Machine-learning estimates, not calculations

[ML-estimated r2SCAN+rVV10] RbSmSe2(10-14) (R-3m)/ZrCoBi(110) (F-43m) stack: work of separation per unit area = 1 J/m²
[ML-estimated r2SCAN+rVV10] P-3m1 Zr5Te6(10-10) on Pbcn W2C(101): work of separation per unit area = 2.8 J/m²
[ML-estimated r2SCAN+rVV10] Ce(001) in contact with SnO2(100) (remark: this method failed a lab check: a work of adhesion's change between two substrates): interface separation energy = 5.2 J/m²
[ML-estimated r2SCAN+rVV10] TaN(10-10) (P-6m2)/RbO(001) (Immm) stack (remark: this method failed a lab check: work of separation): work of separation per unit area = 0.6 J/m²
[ML-estimated r2SCAN+rVV10] CuSe2(001) (Pnnm)/Ti3O(10-10) (P-31c) stack: work of separation per unit area = 4 J/m²
[ML-estimated r2SCAN+rVV10] ScRh3(100) (Pm-3m)/BaO(100) (Fm-3m) stack (remark: this method failed a lab check: work of separation): work of separation per unit area = 1.9 J/m²
[ML-estimated r2SCAN+rVV10] LiF(100) (Fm-3m)/CaGeN2(100) (I-42d) stack: work of separation per unit area = 0.6 J/m²
[ML-estimated r2SCAN+rVV10] Mo2GaC(10-12) (P6_3/mmc)/Nb5B6(010) (Cmmm) stack: work of separation per unit area = 4.2 J/m²
[ML-estimated r2SCAN+rVV10] CuAl(001) (C2/m)/LaGa2(10-12) (P6/mmm) stack: work of separation per unit area = 2.5 J/m²
[ML-estimated r2SCAN+rVV10] P21/m TaSe3(10-2) on P6/mmm ThNi2(0001): work of separation per unit area = 2.1 J/m²
[ML-estimated r2SCAN+rVV10] NiAl(110) in contact with LiTaO3(10−10) (remark: this method failed a lab check: a work of adhesion's change between two substrates): interface separation energy = 1 J/m²
[ML-estimated r2SCAN+rVV10] YPt2(110) (Fd-3m)/CdZnTe2(100) (P-4m2) [zincblende (110)] stack (remark: this method failed a lab check: work of separation): work of separation per unit area = 1.3 J/m²
[ML-estimated r2SCAN+rVV10] IrO2(100) (P4_2/mnm)/Pb(111) (Fm-3m) stack: work of separation per unit area = 1.9 J/m²
[ML-estimated r2SCAN+rVV10] Li(100) (Im-3m)/Nb4N5(100) (I4/m) stack: work of separation per unit area = 2.5 J/m²
[ML-estimated r2SCAN+rVV10] P4/nmm ZrS(001) on Cmc21 Bi2GeO5(100) (remark: this method failed a lab check: work of separation): work of separation per unit area = 1.3 J/m²
[ML-estimated r2SCAN+rVV10] Co(0001) on CoSi(110) (FeSi structure) (remark: this method has passed no lab check, and failed one on pairs that react): interface separation energy = 3.6 J/m²
[ML-estimated r2SCAN+rVV10] Hf(0001) in contact with corundum-type In2O3(11−20) (remark: this method failed a lab check: a work of adhesion's change between two substrates): interface separation energy = 4.8 J/m²
[ML-estimated r2SCAN+rVV10] Lu(10-10) (P6_3/mmc)/ZrOS(100) (P2_13) stack (remark: this method failed a lab check: work of separation): work of separation per unit area = 3.4 J/m²
[ML-estimated r2SCAN+rVV10] Ta5Si3(101) (I4/mcm)/TaGe2(10-11) (P6_222) stack: work of separation per unit area = 3.5 J/m²
[ML-estimated r2SCAN+rVV10] WSi2(101) (I4/mmm)/Al2O3(100) (C2/m) stack (remark: this method failed a lab check: work of separation): work of separation per unit area = 0.3 J/m²
[ML-estimated r2SCAN+rVV10] P42/mnm MgF2(110) on Fm-3m BaF2(110): work of separation per unit area = 0.5 J/m²
[ML-estimated r2SCAN+rVV10] BAsO4(100) (I-4)/RbCaF3(100) (Pm-3m) stack: work of separation per unit area = 0.4 J/m²
[ML-estimated r2SCAN+rVV10] Mg(0001) (P6_3/mmc)/PbBr2(001) (Pnma) stack (remark: this method failed a lab check: work of separation): work of separation per unit area = 0.4 J/m²
[ML-estimated r2SCAN+rVV10] CrO2(100) (P4_2/mnm)/SnO(001) (P4/nmm) stack (remark: this method failed a lab check: work of separation): work of separation per unit area = 0.5 J/m²